Estimates, from a fitted model

ML-estimated bulk modulus K [GPa]:
Pnma CeNi5As3, 135
NbGa2, 130
P21/c Ba2Fe(OH)6, 41.1
YFe2Ge2B, 141
GeNiO3, 203
NaPr(CO)4, 56
Gd2Al6Cd3Te3Se12, 39.2
Nd3SnIn5, 61
Ti3Si0.39Ge0.61C2, 174
EuGe2, 54
CoB4, 242
Cs2Gd2CF4, 43.1
Sr(KO)2, 46.6
YNdO3, 149
ReNi22, 204
Ta4Nb6In3C5, 204
CuTiO3, 90
Sc2Se2O7, 64
IrB, 281
Na2Ge3O7, 95
Ho2O7Zr2, 169
B0.41C0.59N0.67, 31.7
Nb3Sc11Te24, 39.5
Dy0.8Eu0.2, 24.0